Property summary for InBi1.8Sb0.2S4Cl: ML-estimated band gap, 1.61 electron volts. Property summary for Tl3HSe: ML-estimated band gap, 0.44 electron volts.